Compound	Symmetry	System	Theory	Remark	Result
Ba on AlGaAs2(001)	-	-	ML-r²SCAN	-	interface energy per unit area -1.98 J/m²
Zr9MnBe9Fe6Si8Ru6	Pmma	(211) surface	ML-r²SCAN	-	WF 4.09 eV
rhombohedral Mg5P3N8	R-3m	-	ML-r²SCAN	-	predicted band gap 2.44 eV
trigonal SrLa2O6	P-31m	point defect La_Sr	ML-DD-RSH-CAM	further charges may be stable	charge-state transition level (0/+1) referenced to the VBM 4.82 eV
triclinic Ho16WO19(SeO3)7 (1-11)	P1	-	ML-r²SCAN	-	surface formation energy 0.77 J/m²
rhombohedral AcBrClH	R3m	-	ML-r²SCAN+rVV10	-	electron effective mass 0.75 m_e
orthorhombic NbO(AsO4)	Pnma	neutral point defect V_Nb, Nb-rich conditions	ML-r²SCAN	-	defect formation enthalpy ΔH_f 15.20 eV
amorphous silicon titanium lanthanum oxynitride (Ti/(Si+Ti+La) = 0.33, La/(Si+Ti+La) = 0.2, N/(N+O) = 0.2)	-	-	an ML model of a learned potential	-	mass per unit volume 3.97 g/cm3
ScNi/SiGe (110) interface	-	-	ML-r²SCAN with HSE06 band edges	this method failed a lab check	Schottky barrier height for electrons 0.49 eV
monoclinic As2Se2S	C2/m	point defect S_Se	ML-r²SCAN with HSE06 band edges	further charges may be stable	charge-state transition level (−1/0) referenced to the VBM 1.06 eV
HfSiO4 covered by crystalline W3TaN4	-	-	ML-r²SCAN	a learned potential made the glass; this method failed a lab check	Φ_m,eff 5.13 eV
orthorhombic RbLa2CuS4	Cmcm	-	ML-r²SCAN	-	ε_s 14.1
rhombohedral Ag2BeSiSe4	R-3	pair of Be_Se and Se_Be antisite defects, charge: 0	ML-r²SCAN+rVV10	-	E_f (close antisite pair) 4.44 eV
Ni0.46Mo0.2Si0.05B0.29 metallic glass	-	-	ML-r²SCAN	a learned potential made the glass; the modulus is about 15% above a fully relaxed glass's	elastic modulus (E) 187 GPa
monoclinic PtAs2 (platinum diarsenide)	P21/c	(10-2) slab	ML-r²SCAN	-	surface formation energy 1.27 J/m²
amorphous Se55Ba45 oxide	-	-	ML-r²SCAN	a learned potential made the glass	static dielectric constant 10.6